compound	space group	functional	predicted smallest direct band-gap energy E<sub>g</sub>,dir [eV]
tetragonal Lu<sub>2</sub>NiO<sub>4</sub>	I4/mmm	ML-HSE06	3.48
monoclinic PbCdOCl<sub>2</sub>	P2<sub>1</sub>/c	ML-r2SCAN	3.76